All values below are estimates from a machine-learned model of what the named method would give, not calculations or measurements. Some random noise has been added.

Applied to the defect formed when the V_Sn defect captures an interstitial vanadium atom in litharge-type SnO, ML-HSE06 gives the complex binding energy (sum of the two neutral formation energies minus that of the neutral pair) as 2.64 eV.
For a system consisting of the Al_i defect directly beside Nb at an interstitial site in SiGe, the ML-HSE06 binding energy (drop in energy from two distant neutral defects to one neutral pair) is 1.1 eV.
The value we adopt for the ML-HSE06 binding energy (energy released when two neutral defects form a neutral pair) of one Cu atom in an interstitial position immediately neighbouring interstitial Cu in germanium is about 0.4 eV.
This section concerns Al on the Mo sublattice adjacent to the S adatom in monolayer MoSe2, whose pair dissociation energy (energy needed to split the neutral pair into isolated neutral defects) in ML-HSE06 is 0.7 eV.
For the pair stabilization energy (energy saved by combining two neutral defects into a neutral complex) of the 1NN complex of Ag occupying one Si site with the Mn_i defect in SiGe, ordered as zinc blende (the real alloy is random), ML-HSE06 yields 1.9 eV.
Turning to an interstitial O atom where Mo3Ge meets Si(111) (remark: an idealized interface), the ML-r2SCAN interface segregation energy amounts to -0.2 eV.
In ML-r2SCAN, the dopant segregation energy (positive if the dopant prefers the semiconductor interior to every interface site) associated with Mg on the Si sublattice at the interface between NbGe2 and Si(001) (remark: an idealized interface) is -2.9 eV.
Q: What is the ML-HSE06 total binding energy (neutral cluster relative to all its separate neutral parts, positive if bound) for the Bi3PV complex in Si? A: 7.2 eV.
System: SiGe containing Ni substituting for Si and the Ag-on-Ge substitution as nearest neighbours (remark: all defects neutral); functional: ML-HSE06; defect-defect binding energy: 0.65 eV.
The complex binding energy (sum of the two neutral formation energies minus that of the neutral pair) for the 1NN complex of Pt at an interstitial site with the S-on-Ge substitution in SiGe, ordered as zinc blende (the real alloy is random), according to ML-HSE06, is 1.42 eV.
Density functional theory with ML-r2SCAN+rVV10 puts the relaxed separation energy per unit area for Sb(0001) on TaN-ended TaN(11-21) (ε-TaN structure) with Zr at 10.7 atoms per nm² where the two meet (remark: this method has passed no lab check, and failed one on pairs that react) at about 3.2 J/m2.
Based on ML-HSE06, the interstitial-to-cluster binding energy for a single Cr interstitial bound to the dopant-decorated vacancy MgV in Ge (remark: all defects neutral) is estimated at 2.5 eV.
